Values estimated by a neural network for real and hypothetical materials (not calculations):

Within ML-r2SCAN+U and HSE06, monoclinic Lu₂O₇ (#15) is found to have an electronic permittivity of 3.3. MgS0.875Se0.125/ZnS0.375Se0.625 on In0.125Ga0.875As(001) was studied in ML-HSE06 with spin–orbit coupling (remark: this method failed a lab check), where its electron barrier from the first layer into the second equals -0.5 eV. the β-(Al₀.₃₇₅Ga₀.₆₂₅)₂O₃/β-Al₀.₇₅In₀.₅Ga₀.₇₅O₃ interface (substrate: β-Al₀.₇₅Ga₁.₂₅O₃(2̄01)) was studied in an ML model of a dielectric-dependent hybrid with spin–orbit coupling (remark: this method failed a lab check), where its electron barrier from the first layer into the second equals -0.5 eV. a largely disordered Zr₃Os/amorphous SiO₂ stack was studied in ML-r2SCAN (remark: a learned potential made the glass; this method failed a lab check), where its effective work function equals 3.5 eV. tetragonal CdK₂SiTe₄ (#82) was studied in ML-r2SCAN+rVV10, where its static permittivity equals 10. melt-quenched amorphous Al₀.₉₂Mg₀.₀₈OxNy (N/(N+O) = 0.3) was studied in ML-r2SCAN (remark: a learned potential made the glass), where its formation energy equals -2.5 eV/atom. Ba5La5Ge6 (Fm-3m) was studied in ML-r2SCAN, where its energy of formation equals -0.7 eV per atom. a DyH₂ (110) (Fm3̄m)/Ag₃AsSe₃ (112̄0) (R3c) stack was studied in ML-r2SCAN+rVV10 with HSE06 band edges (remark: this method failed a lab check; 4f levels left out), where its electron barrier equals 0.6 eV. K4SnTe4 (P-421c) was studied in ML-HSE06, where its electronic permittivity equals 4.5. Within ML-r2SCAN, amorphous Hf45Zr28Al15Ba12 oxynitride with 28% N (remark: a learned potential made the glass) is found to have a static dielectric constant of 20. Within ML-HSE06, an orthorhombic Rb₂CrTe₃PtSe₄(001) slab (#64) (from the bulk band edges) is found to have an ionization potential of 4.7 eV. tetragonal GaPt₄Ni₃ (#139) was studied in ML-r2SCAN, where its plasma frequency equals 4.6 eV.